These calculated values have been blurred a little, so none is exact.

Note on F migration by the interstitial mechanism in SiC (P63mc, 4H, charge +1): upper bound to the energy barrier for migration in three dimensions with approximate r²SCAN is about 2.35 eV.
The predicted migration barrier for 3D percolation for Mn(i) migration in Cu2O (cuprous oxide) (Pn-3m, no. 224, cuprite, q=+1, unpaired electrons: 4) (remark: In r2SCAN a form with the displaced host atom further from the guest, or the host further rearranged, lies up to 0.3 eV below the lowest compact form), using approximate r²SCAN, is about 0.62 eV.
For V(Ge)-mediated Nb(Ge) diffusion in GeO2 (germanium dioxide) (P42/mnm, no. 136, rutile, q=-3), the highest solute-jump saddle-point energy Esp expected from approximate HSE is about 3.60 eV.
Checked the approximate r²SCAN+rVV10 interfacial work of separation for cubic ZrB12(111) deposited on β′-TaRu(111) and got about 5.0 J/m2.
As for Cu(i) migration in ZnTe (zinc telluride) (F-43m, no. 216, zinc-blende, q=+1), the migration barrier for 3D percolation with approximate r²SCAN comes out at 0.20 eV.
Modelling C(O)–C(O) in α-alumina (R-3c, no. 167) (remark: C_O–C_O(+8) may not be converged; the host may rearrange around C_O–C_O(+8); a level of C_O–C_O may be missing) with approximate HSE, one finds that the metastable trap depth Ec − Et (+8/+7) is 6.90 eV.
Approximate HSE | interstitial O at the Ge/Si(001) interface (1.69 x 10^14 cm^-2) (remark: a nearly equal site gives another shift) | segregation energy from bulk Ge | -1.67 eV
The short answer is that the approximate r²SCAN with HSE06 band edges n-type barrier height for TiAl3 on a H-terminated diamond(110) substrate (remark: this method failed its lab check) is about 4.73 eV.
We report the approximate HSE trap depth Ec − Et (+3/+2) for Si(Sc)–V(Sc) in cubic scandium oxide (Ia-3, no. 206) (remark: the host may rearrange around Si_Sc–v_Sc(+3); the host may rearrange around Si_Sc–v_Sc(+2)) as about 5.09 eV.
Q: What is the approximate r²SCAN binding energy Eb (N(O)′ + Cu(i)′ -> (N(O)–Cu(i))′′, isolated defects minus complex) for N(O)–Cu(i) in monoclinic hafnium oxide (remark: the host may rearrange around N_O–Cu_i(-2))? A: about 0.3 eV.
Our approximate HSE estimate of the binding energy Eb (Si(B)^• + Si(B)^• -> (Si(B)–Si(B))^••, isolated defects minus complex) for Si(B)–Si(B) in c-boron nitride is -0.9 eV.
The table lists the approximate HSE binding energy Eb (neutral pair from neutral constituents, isolated defects minus complex) for O(As)–Te(As) in zincblende gallium arsenide (F-43m, no. 216) (remark: the host may rearrange around O_As–Te_As(0)) as 1.1 eV.
For N(O)–V(Y) in cubic yttrium oxide (Ia-3, no. 206), we find the approximate PBE0 trap level Et − Ev (+1/0) to be 3.03 eV.
